Output of a DFT surrogate for possibly hypothetical materials

Sc3AsS4 (10-11) surface (R3) by ML-r²SCAN → ionization potential 5.37 eV
SrAl2O4 (13-41) surface (R-3m) by ML-r2SCAN+rVV10 → ionization potential 5.40 eV